Estimates, from a fitted model

For each compound: ML-estimated thermal conductivity k [W/(m K)]; ML-estimated melting point T_m [K]; ML-estimated bulk modulus [GPa]; ML-estimated Debye temperature [K]
Y0.1Lu0.9MnO3 (space group P63cm): 3.9, 2200, 171, 447
S3Ag2Si: 0.27, 1000, 54, 221
Cd7Se4S3: 5.7, 1500, 56, 195
Sr3Fe2H6S8: 1.6, 980, 37.1, 287
TeF2: 1.9, 590, 26.2, 200
KYO2: 6.6, 2200, 85, 463
NbO7Yb3: 1.6, 2400, 154, 417
ZnGa2SiS6: 1.8, 1300, 48.3, 322